Estimates, from a fitted model

The ML-estimated T_m of TaCu is 1734 K. The ML-estimated band gap of Ba1.704Sr0.06H2.529I [P-3m1] is 3.11 eV. The ML-estimated band gap of GeB3 is 2.01 eV. The ML-estimated formation enthalpy of Ni2Ge is -0.30 eV/atom. The ML-estimated elastic constant C44 of Cs9Sb4Cl21 is 15.0 GPa. The ML-estimated band gap of KB5Pb0.95Sr0.05O9 is 3.06 eV. The ML-estimated band gap of CsYCdSe0.75Te2.25 is 1.41 eV. The ML-estimated atomic volume Ω of Bi7Se8F35 is 16.44 Å³ per atom. The ML-estimated formation enthalpy of Hf7As4 (space group C2/m) is -1.01 eV/atom. The ML-estimated atomic volume Ω of CaH6C2N3.92P0.08O4 is 9.31 Å³ per atom. The ML-estimated characteristic Debye temperature of B0.2P0.8 is 395 kelvin. The ML-estimated longitudinal speed of sound of ZrLiAs is 5.6 km/s. The ML-estimated formation enthalpy of MgP2N2As2 (space group R3c) is -0.34 eV/atom. The ML-estimated band gap of Bi1.64In0.36Se3 is 0.49 eV. The ML-estimated atomic volume Ω of Ba2CeIrO6 is 14.74 Å³ per atom. The ML-estimated characteristic Debye temperature of Pbcn InH2SeNO7 is 259 kelvin.